Q: What does ML-DFT (r2SCAN) give for LaY2Sn [Cmcm]?
A: The bulk modulus is 48.3 GPa.

Task: estimate the ML-r2SCAN+U result for Ba2CoWO6 [P-1].
Answer: bulk modulus 134 GPa